Neural-network predictions (not calculations)

Calculations on the interface between TiCr2 and GaN(0001) with ML-r2SCAN with HSE06 band edges (remark: this method failed a lab check) yield an E_c − E_F at the interface of 0.52 eV.
With ML-r2SCAN+rVV10, quasi-harmonic to first order, we obtain for HfTa2ReBiP2 (P4/nmm) an average linear CTE at 300 K (r2SCAN) of 7.7 ×10⁻⁶ K⁻¹.
Calculations on the CaMg7Zn16S24(011) surface (Pm) with ML-DFT-r2SCAN yield a surface energy of 0.53 J m⁻².
With ML-DFT-r2SCAN, we obtain for the USnPb2WO9(111) surface (C2/m) a surface energy of 0.65 J m⁻².